Values estimated by a neural network for possibly hypothetical materials (not calculations):

MgIn2HfO6 (space group R3, No. 146); ML-r²SCAN + SOC; r2SCAN band gap with spin-orbit coupling: 3.25 eV
C12H9Br2IN2Zn (space group P-1, No. 2); ML-r²SCAN + SOC; r2SCAN band gap with spin-orbit coupling: 1.96 eV
Li2Sc2TiS6 (space group C2/m, No. 12); ML-r²SCAN + SOC; r2SCAN band gap with spin-orbit coupling: 1.09 eV
Sr5ZnGa6Se15 (space group Ama2, No. 40); ML-r²SCAN + SOC; r2SCAN band gap with spin-orbit coupling: 2.27 eV
ordered Cs1.5Na0.5MoPtSeO4 (space group P-1, No. 2); ML-r²SCAN + SOC; r2SCAN band gap with spin-orbit coupling: 1.88 eV
KAuThSe3 (space group Cmcm, No. 63); ML-r²SCAN + SOC; r2SCAN band gap with spin-orbit coupling: 1.92 eV
Y2MgPdO6 (space group P21/c, No. 14); ML-r²SCAN + SOC; r2SCAN band gap with spin-orbit coupling: 2.21 eV
Ga6K4O2NBr (space group P-1, No. 2); ML-r²SCAN + SOC; r2SCAN band gap with spin-orbit coupling: 0.80 eV
Ca3SnSe4 (space group P4/mmm, No. 123); ML-r²SCAN + SOC; r2SCAN band gap with spin-orbit coupling: 0.50 eV
MgCdCl4 (space group C2/m); ML-r²SCAN + SOC; r2SCAN band gap with spin-orbit coupling: 4.66 eV
Sr3PbSe2S2 (space group P4/mmm, No. 123); ML-r²SCAN + SOC; r2SCAN band gap with spin-orbit coupling: 0.86 eV
Ag2Cd3F8 (space group C2/m, No. 12); ML-r²SCAN + SOC; r2SCAN band gap with spin-orbit coupling: 1.43 eV
Ba4La6ZrSe16 (space group P213, No. 198); ML-r²SCAN + SOC; r2SCAN band gap with spin-orbit coupling: 1.49 eV
TbO(NO3) (space group Aem2, No. 39); ML-r²SCAN + SOC (remark: 4f levels left out); r2SCAN band gap with spin-orbit coupling: 3.38 eV
Sr2OS (space group P4/nmm, No. 129); ML-r²SCAN + SOC; r2SCAN band gap with spin-orbit coupling: 3.04 eV
Hf6O11 (space group Pmm2, No. 25); ML-r²SCAN + SOC; r2SCAN band gap with spin-orbit coupling: 1.04 eV
Li13CuZr7N14 (space group P3, No. 143); ML-r²SCAN + SOC; r2SCAN band gap with spin-orbit coupling: 1.53 eV
BaMg3Sb2I2 (space group Cm); ML-r²SCAN + SOC; r2SCAN band gap with spin-orbit coupling: 1.55 eV
ordered Ba0.5Ca0.5Ac2O4 (space group Pmc21, No. 26); ML-r²SCAN + SOC; r2SCAN band gap with spin-orbit coupling: 3.19 eV
V8Ge3O26 (space group Immm, No. 71); ML-r²SCAN + SOC; r2SCAN band gap with spin-orbit coupling: 1.47 eV
ordered Li0.5Cs1.5AgSb (space group Pm, No. 6); ML-r²SCAN + SOC; r2SCAN band gap with spin-orbit coupling: 1.27 eV
BaCr2AsO10 (space group P-1, No. 2); ML-r²SCAN + SOC; r2SCAN band gap with spin-orbit coupling: 2.51 eV
Rb3SbSe4 (space group Pnma, No. 62); ML-r²SCAN + SOC; r2SCAN band gap with spin-orbit coupling: 1.83 eV
Gd2Sn2Se5 (space group P-3m1, No. 164); ML-r²SCAN + SOC; r2SCAN band gap with spin-orbit coupling: 0.70 eV